Within ML-r²SCAN+rVV10, Cu2Al4GeTe12 (P-1) is found to have a longitudinal wave velocity of 2.75 km s⁻¹. Bi2Sc2Ra2Se (I4/mmm) was studied in ML-r²SCAN+rVV10, where its longitudinal wave velocity equals 3.06 km s⁻¹.